## Pd14GaAl (P4/mmm), (1 0 1)-oriented surface
ML-DFT (r2SCAN) results
work function: 4.86 eV

## AgSe2 (Pa-3), neutral V_Se defect, Se-rich
ML-DFT (r2SCAN) results
formation energy: 0.52 eV

## Rb6HgSe4 (P63mc)
ML-r2SCAN+rVV10 results
remark: without LO-TO splitting
highest zone-center phonon frequency: 155 cm-1

## arsenene monolayer in contact with zirconium (0001)
ML-r2SCAN+rVV10 results
unrelaxed work of separation: 4.05 J/m²

## ZnCdPPtS5 (P-1), (0 0 1)-oriented surface, from the bulk band edges
ML-DFT (r2SCAN) results
ionization energy: 5.82 eV

## Pd5In3 deposited on InGaP2 (110)
ML-r2SCAN with HSE06 band edges results
remark: this method failed a lab check
electron barrier: 0.94 eV

## junction between lead metagermanate and calcium titanate, strained to PbSnO3 (001)
an ML model of a dielectric-dependent hybrid + SOC results
remark: this method failed a lab check
electron barrier from the first layer into the second: 1.97 eV

## Ba2Sn5P6O27 (Cm)
ML-DFT (r2SCAN) results
shear modulus: 49 GPa

## YIn deposited on InGaAs2 (110)
ML-r2SCAN with HSE06 band edges results
remark: this method failed a lab check
electron barrier: -0.23 eV

## Mn10FeGeSb4C3 (P4/nmm)
ML-DFT (r2SCAN) results
plasma frequency: 2.10 eV

## NaTcO4 (sodium pertechnetate) (Cmcm), O_i defect
ML-r2SCAN with HSE06 band edges results
remark: further charges may be stable
transition level above valence band (+1/0): 1.63 eV

## Ba5In2Fe2O10 (Pnnm)
ML-r2SCAN+U and HSE06 results
static dielectric constant: 16.2